Values estimated by a neural network for materials that may not exist (not calculations).

Ba2SrPd3O6 [Fmmm], neutral Sr vacancy, Sr-rich by ML-r2SCAN → formation energy 6.95 eV
orthorhombic CuS3U [No. 62], neutral copper-site vacancy, under copper-rich conditions by ML-r2SCAN → formation energy 0.86 eV
tetragonal GaInLiNiTe4 [No. 82], neutral tellurium-site vacancy, under tellurium-rich conditions by ML-r2SCAN+rVV10 → formation energy 2.35 eV
trigonal AlAsCaCdSi [No. 156], neutral aluminum-site vacancy, under aluminum-rich conditions by ML-r2SCAN → formation energy 2.02 eV
rhombohedral Ga2LuNi9 [No. 166], neutral nickel-site vacancy, under nickel-rich conditions by ML-r2SCAN → formation energy 0.89 eV
trigonal LuN3Zr2 [No. 164], neutral nitrogen-site vacancy, under nitrogen-rich conditions by ML-r2SCAN → formation energy 3.88 eV
tetragonal CuIrK4Sn9 [No. 129], neutral copper-site vacancy, under copper-rich conditions by ML-r2SCAN+rVV10 → formation energy 0.77 eV
tetragonal HgMgTe2 [No. 122], neutral magnesium-site vacancy, under magnesium-rich conditions by ML-r2SCAN+rVV10 → formation energy 3.64 eV
orthorhombic NbO6SrV [No. 41], neutral niobium-site vacancy, under niobium-rich conditions by ML-r2SCAN → formation energy 14.11 eV
BiIn3Te6 [P21/m], neutral In vacancy, In-rich by ML-r2SCAN → formation energy 1.18 eV
orthorhombic CsErMgTe3 [No. 63], neutral tellurium-site vacancy, under tellurium-rich conditions by ML-r2SCAN → formation energy 3.57 eV
monoclinic AsHf2Rh2Sb [No. 6], neutral arsenic-site vacancy, under arsenic-rich conditions by ML-r2SCAN → formation energy 4.77 eV